rhodium tantalum silicide (Rh₂TaSi) (No. 139) | ML-r2SCAN meta-GGA | plasma energy: 4.3 eV
Ti₂Ni₂Rh intermetallic (No. 127) | ML-r2SCAN meta-GGA | plasma energy: 3.6 eV
iron hafnium selenide (Fe₂HfSe₄) (No. 166) | ML-r²SCAN+rVV10 | plasma energy: 1.1 eV
TiNb₃Ga₂ intermetallic (No. 65) | ML-r2SCAN meta-GGA | plasma energy: 3.6 eV
barium strontium bismuth oxide (Ba₂Sr₅Bi₃O₂) (No. 139) | ML-r²SCAN+rVV10 | plasma energy: 1.6 eV
Cu4SiNi8Ge2P30 (P2/m) | ML-r2SCAN meta-GGA | plasma energy: 2.3 eV
Sc12Co8Mo3Ir4 (I4/mmm) | ML-r2SCAN meta-GGA | plasma energy: 2.7 eV
In₂Po₂BiSbAs₆ (No. 4) | ML-r²SCAN+rVV10 | plasma energy: 1.7 eV